ML-DFT-r2SCAN gives Dy2Be2Ag4W2Se11 (P-3m1) (temperature: 300) an isotropic average of the lattice thermal conductivity tensor at 300 K without isotopic disorder (phonon Boltzmann equation, r2SCAN meta-GGA) of 0.68 W/(m·K).
ML-DFT-HSE06 gives non-crystalline Ta0.62Si0.24La0.14O2.24 (remark: a learned potential made the glass) a predicted bandgap energy with band tails included of 4.90 eV.
ML-r²SCAN on a learned potential's paths gives interstitial rubidium (Rb_i) diffusion in Rb2UO4 (No. 139) (ion charge: 1, path: the easiest) a migration barrier E_m of 0.30 eV.
ML-r²SCAN+rVV10 gives K3NaTlBi3Te8 (No. 143) an effective mass of holes of 0.98 m_0.
ML-HSE06 + spin-orbit coupling predicts that GaAs0.0625P0.9375/Al0.4375Ga0.5625As on GaAs0.5P0.5(001) (remark: this method failed a lab check) has a barrier height for holes going from the first layer to the second layer of -0.23 eV.
ML-HSE06 + spin-orbit coupling predicts that an InxGa1−xAs (x = 0.125)/In0.5Al0.125Ga0.375P heterostructure, strained to GaAs0.75P0.25 (001) (remark: this method failed a lab check) has a barrier height for electrons going from the first layer to the second layer of 0.37 eV.
ML-r²SCAN with HSE06 band edges gives copper-site nickel in Cu3NbSe2S2 (No. 35) (growth conditions most conducive to defect formation) (remark: further charges may be stable) a formation energy with the Fermi level at midgap of 0.56 eV.
ML-DFT-r2SCAN predicts that Zn9Ge (P-1) has an enthalpy of formation of 0.08 eV per atom.